# Values estimated by a neural network for materials that may not exist (not simulated directly)

When CaPbZrTiO₆ (space group P2₁) is calculated with ML-DFT (r2SCAN), the hole effective mass is 1.23 mₑ.

When Lu2ICl5 (space group C2) is calculated with ML-DFT (r2SCAN), the shear elastic modulus is 4.72 GPa.

We ran ML-r2SCAN+rVV10 on Cs₂BaSrH₃N (space group Amm2) and found that its CBM effective mass is 0.62 mₑ.

We ran ML-DFT (r2SCAN) on the (11-24) surface of Sr3Zn2Al4 (space group P-6m2) and found that its electron work function is 3.20 eV.

We ran an ML model of a dielectric-dependent hybrid + spin-orbit coupling on KNbO3/BaZrO3 on LaScO3(001) (remark: this method failed a lab check) and found that its conduction-band offset (BaZrO₃ minus KNbO₃) is 2.03 eV.

When Fd-3m MgSc2S4(100) on P42/mnm MgF2(101), fit 2 is calculated with ML-r2SCAN+rVV10 with HSE06 band edges, the valence-band offset (MgSc₂S₄ minus MgF₂) is 4.24 eV.

We ran ML-DFT (r2SCAN) on Zr₉Sc₄C₂N₇O (space group I4̄) and found that its shear elastic modulus is 131 GPa.

When Ga₂NiCo₃ (space group Cmmm) is calculated with ML-DFT (r2SCAN), the predicted E_g is 0.00 eV.

We ran ML-r2SCAN+rVV10 on Ag₂CuAuO₄ (space group P2₁/m) and found that its enthalpy of formation is -0.36 eV/atom.

We ran ML-DFT (r2SCAN) on ZnInTiN₃ (space group Pm) and found that its enthalpy of formation is -0.71 eV/atom.

We ran ML-r2SCAN+rVV10 with HSE06 band edges on a Bi(0001)/tetragonal zirconia-type ZrO₂(001) stack and found that its electron barrier height is 1.27 eV.

We ran ML-DFT (r2SCAN) on Ca₂AuP (space group Pca2₁) and found that its incompressibility is 52 GPa.

When the Br_Se defect in RbTmSe₂ (space group R3̄m) is calculated with ML-hybrid DFT (HSE06) (remark: further charges may be stable; 4f levels left out), the ε(+/0) − E_v is 2.73 eV.

We ran ML-r2SCAN on a learned potential's paths on B vacancy (V_B) diffusion in SrSnB₂S₆ (space group R3̄) (ion charge: 3, path: the easiest) and found that its migration barrier is 1.13 eV.

We ran ML-DFT (r2SCAN) on SiO₂ covered by ZnSc (remark: a learned potential made the glass) and found that its work of adhesion W_ad for rigid separation is 2.60 J m⁻².

When Ba2Sr3Zn10O15 (space group P42/nmc) is calculated with ML-r2SCAN+rVV10, the hole effective mass is 1.89 mₑ.